# Values estimated by a neural network

At the ML-r2SCAN with HSE06 band edges level, the TaAl3–Si (110) interface (remark: this method failed a lab check) shows an n-type Schottky barrier height of 0.45 eV.

According to ML-r²SCAN, orthorhombic CdAuF7 (Pnma, No. 62) has an effective hole mass of 4.1 m_0.

At the ML-r²SCAN level, a cubic Cu6MgO8(110) slab (Fm-3m, No. 225) shows a surface energy σ of 0.93 J/m².

According to ML-r2SCAN+rVV10 with HSE06 band edges, Ca-ended CaZrO3 (010) with a Sc (0001) overlayer has an n-type Schottky barrier height of 0.69 eV.

According to ML-r²SCAN, a hexagonal La3CuS5(10-10) slab (P63cm, No. 185) has a surface energy σ of 0.63 J/m².

At the ML-HSE06 level, Pt vacancy in TiPtO4 (I41/a) (remark: further charges may be stable) shows an ε(0/-1) − Ev of 0.60 eV.

At the ML-HSE06, on the structure from r2SCAN+U level, rhombohedral Sr2Ca3La5Ti5In5O30 (R3, No. 146) shows an ε∞ (HSE06) of 4.44.

According to ML-r2SCAN+rVV10, Nb (110) on a SnO2 (100) substrate, lattice match 2 (remark: this method failed a lab check) has a W_sep of 4.48 J/m².

According to ML-r²SCAN, amorphous W71Si29 (remark: a learned potential made the glass; the modulus is about 15% above a fully relaxed glass's) has an elastic modulus (E) of 234 GPa.

According to ML-r²SCAN, Sm3Ga2Si2Ni3Ge3 (I-42d) has a plasma energy of 3.32 eV.

At the ML model of the study of adsorption in HSE06+D4 (starting from r2SCAN's structures) level, an orthorhombic BaCo4B4(110) slab (Cmm2, No. 35) shows a HSE06-D4 Ead of H of -0.88 eV.

At the ML-RPBE level, the (103) surface of RhAuZn4 (Immm) shows a DFT (RPBE) adsorption energy for N* of 1.16 eV.

At the ML-r2SCAN+rVV10 level, hexagonal Ca2SbI (P63/m, No. 176) (T = 300 K) shows a lattice thermal conductivity κl in the absence of isotopic disorder of 0.96 W/m·K.

At the ML-r2SCAN+rVV10 with HSE06 band edges level, Fm-3m Cu(111) on Fm-3m LiBr(100), fit 2 (remark: this method failed a lab check) shows an n-type Schottky barrier height of 2.98 eV.

At the ML-r²SCAN level, a dilute V solute in Pt (Fm-3m) shows an impurity solution energy relative to its pure element of -2.62 eV.

At the ML-r²SCAN level, the (111) surface of SmPd2Bi (Fm-3m) shows an electron work function of 4.53 eV.

According to ML-r2SCAN+rVV10, amorphous Ag8Nb16Se76 (remark: a learned potential made the glass) has a formation energy of -0.25 eV/atom.

According to ML-r²SCAN, the (010) surface of InAgPd3SeS7 (Cc) has a valence band maximum below the vacuum level of 5.52 eV.

At the ML-r²SCAN level, an amorphous SiO2–HfO2 dielectric stack incorporating a layer of Nb–Tl–O with cation fractions of 50% Nb and 50% Tl (remark: a learned potential made the glass; this method failed a lab check; the HfO2 is largely crystalline) shows a threshold voltage shift of -0.640 V.

At the ML-r2SCAN with HSE06's shift level, amorphous Ge23As24Se40Te13 (remark: a learned potential made the glass; this method failed a lab check) shows a predicted Eg (Tauc) of 1.11 eV.

According to ML-r²SCAN, a cubic W3GaN(100) slab (Pm-3m, No. 221) has an electron work function of 4.27 eV.

According to ML-r²SCAN, tetragonal Ba5Ge3 (I4/mcm, No. 140) has a compression modulus of 25.4 GPa.

At the ML-HSE06 level, Li replacing Sr (Li_Sr) in trigonal strontium astatide (SrAt2) (P-3m1, No. 164) (remark: further charges may be stable) shows an ε(0/-1) − Ev of 0.61 eV.

According to an ML model of a dielectric-dependent hybrid + spin-orbit coupling, β-AlGaO3/β-Al1.5In0.25Ga0.25O3 on β-Al1.25Ga0.75O3(001) (remark: this method failed a lab check) has a VBM of β-AlGaO3 relative to β-Al1.5In0.25Ga0.25O3 of 0.11 eV.

At the ML-r2SCAN+rVV10 level, amorphous Y74Ti26 oxide (remark: a learned potential made the glass) shows a density of 4.90 g/cc.

According to ML-r²SCAN, amorphous Co35Fe45B20 (remark: a learned potential made the glass) has a formation energy of 0.01 eV/atom.

According to ML-r²SCAN, amorphous 89SiO2–9CaO–2ZnO (mol%) (remark: a learned potential made the glass) has a total dielectric constant (electronic + ionic) of 4.69.

At the ML-rev-vdW-DF2 level, a monoclinic Cu2Ni3(113) slab (C2/m, No. 12) shows an electron work function of 5.17 eV.

At the ML-PBEsol level, Y2ZnSn (P21/m) shows a compression modulus of 69 GPa.

According to ML-r²SCAN, tetragonal Zn5Cu2Sn (I4/mmm, No. 139) has a plasma energy of 8.27 eV.

At the ML-r²SCAN level, Al2O3 with a crystalline Pt3Nb overlayer, with 4.5 O/nm² at the interface (remark: a learned potential made the glass) shows an ideal work of separation with unrelaxed surfaces of 2.69 J/m².

According to ML-r2SCAN+rVV10, Ca3Sb4S9 (Pna21) has a predicted bandgap of 1.49 eV.